However they are worded, all statements below give machine-learned estimates of the named method's results, not calculations or measurements. Some random noise has been added.

Entry for one Ag atom in an interstitial position at the junction of Ir2Si and Ge(110) (remark: an idealized interface): surrogate r2SCAN segregation energy per dopant atom = -2.2 eV.
Entry for a single F interstitial at the interface of Si(110) with an overlayer of ZrW2 (remark: an idealized interface): surrogate r2SCAN dopant segregation energy (best interface site relative to the semiconductor interior, negative if the interface is preferred) = -1.4 eV.
At the surrogate r2SCAN level, the segregation energy (negative when the best interface site is more stable than a site inside the semiconductor) for Be substituting for Si placed at the Sc-on-SiGe(110) interface (remark: an idealized interface) is -1.1 eV.
Note that the surrogate r2SCAN dopant segregation energy (best interface site relative to the semiconductor interior, negative if the interface is preferred) for a single Pd interstitial sitting between the Cr film and the Si(001) surface (remark: an idealized interface) is -1.99 eV.
